Predictions of a model fitted to DFT (not simulated directly).

[ML-r2SCAN with HSE06 band edges] SrSi on β-Ga2O3(001) (remark: this method failed a lab check): barrier height ΦBn = -0.16 eV
[ML-r2SCAN with HSE06 band edges] BaSi6 contact to InAlP2(001) (remark: this method failed a lab check): barrier height ΦBn = 1.04 eV
[ML-r2SCAN with HSE06 band edges] LaPt5 contact to InGaP2(001) (remark: this method failed a lab check): barrier height ΦBn = 0.86 eV
[ML-r2SCAN with HSE06 band edges] Nb2AlC on AlN(000-1) (remark: this method failed a lab check): barrier height ΦBn = 2.65 eV
[ML-r2SCAN with HSE06 band edges] Zr contact to diamond(001) (remark: this method failed a lab check): barrier height ΦBn = 3.92 eV
[ML-r2SCAN with HSE06 band edges] Hf3Rh5 contact to AlGaN2(000-1) (remark: this method failed a lab check): barrier height ΦBn = 1.95 eV
[ML-r2SCAN with HSE06 band edges] Ti2Pd3 contact to 3C-SiC(001) (remark: this method failed a lab check): barrier height ΦBn = 0.50 eV
[ML-r2SCAN with HSE06 band edges] VPd2 contact to SiGe(001) (remark: this method failed a lab check): barrier height ΦBn = 0.75 eV
[ML-r2SCAN with HSE06 band edges] YAs on GaN(10-10) (remark: this method failed a lab check): barrier height ΦBn = 1.06 eV
[ML-r2SCAN with HSE06 band edges] PtIn2 on AlN(10-10) (remark: this method failed a lab check): barrier height ΦBn = 3.14 eV
[ML-r2SCAN with HSE06 band edges] VCoSi contact to ZnO(0001) (remark: this method failed a lab check): barrier height ΦBn = -0.66 eV
[ML-r2SCAN with HSE06 band edges] WB2 contact to BeTe(001) (remark: this method failed a lab check): barrier height ΦBn = 1.73 eV
[ML-r2SCAN with HSE06 band edges] NiAs2 contact to ZnSe(001) (remark: this method failed a lab check): barrier height ΦBn = 1.42 eV
[ML-r2SCAN with HSE06 band edges] ZrMo2 contact to β-Ga2O3(-201) (remark: this method failed a lab check): barrier height ΦBn = -0.09 eV
[ML-r2SCAN with HSE06 band edges] V5Si3 on O-terminated diamond(001) (remark: this method failed a lab check): barrier height ΦBn = 3.19 eV
[ML-r2SCAN with HSE06 band edges] VCoSi contact to AlAs(110) (remark: this method failed a lab check): barrier height ΦBn = 0.81 eV
[ML-r2SCAN with HSE06 band edges] MgIr2 contact to diamond(001) (remark: this method failed a lab check): barrier height ΦBn = 4.33 eV
[ML-r2SCAN with HSE06 band edges] RuSb on InP(110) (remark: this method failed a lab check): barrier height ΦBn = 0.35 eV
[ML-r2SCAN with HSE06 band edges] SrVO3 contact to 4H-SiC(0001) (remark: this method failed a lab check): barrier height ΦBn = 1.33 eV
[ML-r2SCAN with HSE06 band edges] Hf2Ga contact to InGaAs2(110) (remark: this method failed a lab check): barrier height ΦBn = -0.20 eV
[ML-r2SCAN with HSE06 band edges] Hf2Si on F-terminated diamond(111) (remark: this method failed a lab check): barrier height ΦBn = 0.43 eV
[ML-r2SCAN with HSE06 band edges] ScSi contact to c-BN(110) (remark: this method failed a lab check): barrier height ΦBn = 2.94 eV
[ML-r2SCAN with HSE06 band edges] Mo3Si on AlN(0001) (remark: this method failed a lab check): barrier height ΦBn = 2.43 eV
[ML-r2SCAN with HSE06 band edges] TaIr3 on 4H-SiC(000-1) (remark: this method failed a lab check): barrier height ΦBn = 1.08 eV
[ML-r2SCAN with HSE06 band edges] V3B2 on β-Ga2O3(001) (remark: this method failed a lab check): barrier height ΦBn = 0.07 eV
[ML-r2SCAN with HSE06 band edges] ZrC contact to ZnS(001) (remark: this method failed a lab check): barrier height ΦBn = 0.85 eV
[ML-r2SCAN with HSE06 band edges] RhSb contact to GaP(110) (remark: this method failed a lab check): barrier height ΦBn = 1.36 eV
[ML-r2SCAN with HSE06 band edges] ZrCr2 contact to β-Ga2O3(001) (remark: this method failed a lab check): barrier height ΦBn = 0.08 eV
[ML-r2SCAN with HSE06 band edges] Er2Pt contact to AlGaN2(0001) (remark: this method failed a lab check; 4f levels left out): barrier height ΦBn = 1.20 eV
[ML-r2SCAN with HSE06 band edges] ScGa contact to AlGaAs2(001) (remark: this method failed a lab check): barrier height ΦBn = 0.65 eV
[ML-r2SCAN with HSE06 band edges] TaMoN contact to AlGaN2(000-1) (remark: this method failed a lab check): barrier height ΦBn = 1.92 eV
[ML-r2SCAN with HSE06 band edges] ZrVSi contact to α-Ga2O3(0001) (remark: this method failed a lab check): barrier height ΦBn = 0.05 eV